According to ML-RPBE, a (10-1) slab of Zn2HfCl8 (C2/m) has a DFT (RPBE) adsorption energy for H* of 1.56 eV.